Approximate values: calculated results with some random noise added.

Turning to a cadmium-on-gallium substitution complexed with a tin-on-gallium substitution in α-gallium nitride, the approximate HSE06 binding energy (positive if they attract) (Fermi level at the valence band's top) amounts to 0.1 eV.
The entry for a silicon-on-hafnium substitution complexed with a tantalum-on-hafnium substitution in HZO (HfZrO<sub>4</sub>) (Pc, no. 7, an ordered alloy) (remark: some electrons of Si_Hf–Ta_Hf(-2) may be the host's own) records the approximate r2SCAN transition level above valence band (-1/-2) as about 4.4 eV.
With approximate HSE06+SOC, the hole barrier from the first layer into the second for GaP/AlAs0.25P0.75 on GaP(001) is about 0.36 eV.
For the valence offset (film less substrate) for a Fd-3m ZnAl<sub>2</sub>O<sub>4</sub>(100)/Immm K<sub>2</sub>PtS<sub>2</sub>(011) stack, the approximate r2SCAN+rVV10 with HSE06 band edges value is about -3.4 eV.
Approximate r2SCAN+rVV10 with HSE06 band edges | Pnma NiGe(101) on C2/m AlNbO4(110) (remark: this method failed a lab check: a barrier's change between two metals on one substrate) | electron barrier | about 1.38 eV
The table lists the approximate r2SCAN (VASP, relaxed, k points: 4) segregation energy from the bulk for the Si<sub>0.5</sub>Ge<sub>0.5</sub>/amorphous Ti<sub>0.50</sub>(Si,Ge)0.50 interface (sample 7) with As in place of Si at site 1 of layer 3 (neighboring atoms: 3 Ge and 1 Si) as -0.5 eV.
Method: approximate HSE06; property: top of the highest hop in which the guest moves; structure: diffusion of indium-site scandium via indium vacancies in zinc-blende indium phosphide (F-43m, no. 216, -3 charge state); value: 0.98 eV.
In the case of P migration by the interstitial mechanism in CaF2 (Fm-3m, fluorite-type, charge +5) (remark: 7 of the search's elastic bands or relaxations gave no result, which could hide a lower path; In r2SCAN a form with the displaced host atom further from the guest, or the host further rearranged, lies up to 0.1 eV below the lowest compact form; In r2SCAN the search met a form with two or more host atoms on other elements' sites, 2.6 eV under the path's top), the migration barrier (in all three dimensions) from approximate HSE06 is about 3.09 eV.
Note on Fm-3m PbSe(110) on P42/nmc ZrO2(100): work of separation with approximate r2SCAN+rVV10 is 0.8 J/m².
As for P<sub>i</sub> migration in hexagonal lanthana (P-3m1, no. 164, -1 charge state), the migration barrier (within the (0 0 1) plane) with approximate HSE06 comes out at 0.9 eV.
For Pnnm PtGe2(010) on P21/c ZrO2(11-1) (remark: this method failed a lab check: work of separation), approximate r2SCAN+rVV10 gives the work of separation as 0.4 J/m².
Density functional theory with approximate r2SCAN+rVV10 with HSE06 band edges puts the hole barrier from the lower sheet into the upper for ZrSeS on Mo0.25W0.75Te2 (remark: unreliable, as it has next to no gap; this method failed a lab check: barrier for holes) at about 1.03 eV.
For a system consisting of a carbon-on-oxygen substitution complexed with an oxygen vacancy in monoclinic hafnia (remark: C_O–v_O(+8) may not be converged; C_O–v_O(+6) may not be converged), the approximate HSE06 transition level above valence band (+8/+6) is about 1.04 eV.
Turning to a solid solution of hydrogen in molybdenum at a temperature of 600 K, the approximate r2SCAN segregation energy at the deepest site amounts to -0.8 eV.
Property: metastable transition level below conduction band (-2/-3); system: a gallium-on-hafnium substitution complexed with a tantalum-on-hafnium substitution in HZO (HfZrO<sub>4</sub>) (Pc, no. 7, an ordered alloy); approximate HSE06 value: about 0.26 eV.
